Estimated by a model fitted to DFT

formula & space group & case & theory & remark & result \\
\hline
2H-MoS2 & P63/mmc & F on S's site next to Mg on Mo's site & estimated HSE & shallow levels aren't counted & (0/−1) acceptor level below the conduction band 1.23 eV \\
monoclinic ZrO$_{2}$ & - & N–Sc defect pair (N$_{\mathrm{i}}$–Sc$_{\mathrm{Zr}}$) & ML-predicted HSE & shallow levels aren't counted & (+2/+1) double donor level below the conduction band 3.82 eV \\
tungstenite (WS$_{2}$) & P6$_{3}$/mmc, No. 194 & vacancy–Se defect pair (V$_{\mathrm{W}}$–Se$_{\mathrm{S}}$) & ML-predicted HSE & shallow levels aren't counted & (−1/−2) double acceptor level below the conduction band 0.71 eV \\
beta-Si3N4 & P63/m & Hf on Si's site next to interstitial Na & estimated HSE & shallow levels aren't counted & (+1/0) donor level below the conduction band 1.82 eV \\
wurtzite BeO & P63mc & W on Be's site next to interstitial Cr & ML-predicted HSE & shallow levels aren't counted & (−2/−3) triple acceptor level below the conduction band 0.42 eV \\
diamond-cubic Ge & Fd-3m & Pd on Ge's site next to Y on Ge's site & surrogate HSE & shallow levels aren't counted & (−1/−2) double acceptor level below the conduction band 0.04 eV \\
α-CaF$_{2}$ & - & Na–P defect pair (Na$_{\mathrm{i}}$–P$_{\mathrm{Ca}}$) & ML-HSE & shallow levels aren't counted & (+2/0) transition level below the conduction band 3.65 eV \\
AlN & - & Cl–Y defect pair (Cl$_{\mathrm{i}}$–Y$_{\mathrm{Al}}$) & ML-estimated HSE & shallow levels aren't counted & (+1/0) donor level below the conduction band 2.52 eV \\
c-BN & - & O–Cr defect pair (O$_{\mathrm{i}}$–Cr$_{\mathrm{i}}$) & ML-HSE & shallow levels aren't counted & (0/−1) acceptor level below the conduction band 1.62 eV \\
bixbyite Sc$_{2}$O$_{3}$ & - & Ta–F defect pair (Ta$_{\mathrm{Sc}}$–F$_{\mathrm{O}}$) & estimated HSE & shallow levels aren't counted & (−2/−3) triple acceptor level below the conduction band 0.08 eV \\
beta-Ga$_{2}$O$_{3}$ & - & K–Zn defect pair (K$_{\mathrm{i}}$–Zn$_{\mathrm{Ga}}$) & estimated HSE & shallow levels aren't counted & (+1/0) donor level below the conduction band 3.6 eV \\
zinc-blende GaP & F-43m & Ge on Ga's site next to a vacancy of P & estimated HSE & shallow levels aren't counted & (−1/−2) double acceptor level below the conduction band 0.53 eV \\